Approximate values from a learned model.

compound	symmetry	theory	estimated Eg [eV]
Ni₈Pt₂Zn	C2/m, monoclinic	ML-r2SCAN	0.00